Q: What does ML-r2SCAN+U+rVV10 shifted to the HSE06 gap give for Rb2NiHgCl6 (P63/mmc)?
A: The onset of direct absorption at 1 per μm is 3.66 eV.